crystal	symmetry	theory	predicted band gap [eV]
As2O14W3	No. 166	ML-HSE06	3.4
Y2GeSe	I41/amd	ML-HSE06	0.0
Hf2Lu2O5S2	No. 71	ML-DD-RSH-CAM with spin-orbit coupling	4.4
InS5TaTl2	No. 139	ML-HSE06	0.8
Cu6F14O11P2Ru3	No. 15	ML-HSE06	1.3
EuRh3S2Tl	No. 166	ML-HSE06	0.0
Fe4Mo4Ru2Se13	No. 85	ML-HSE06	0.8
SiTe3V	No. 148	ML-HSE06	1.0
Bi2Fr4S2SnZn	No. 115	ML-HSE06	0.5
AsBiISSbTe3	No. 160	ML-HSE06	0.9
LiCN	Pmmn	ML-HSE06	7.0
Bi2Mg2Y	No. 164	ML-HSE06	0.0
Ca4NiO5	No. 166	ML-DD-r2SCANH with spin-orbit coupling	5.8
Ag5BaGa7	No. 44	ML-HSE06	0.0
MnSnSr	No. 129	ML-HSE06	0.3
Ba2N3V	No. 15	ML-GW (G₀W₀@r2SCAN)	2.6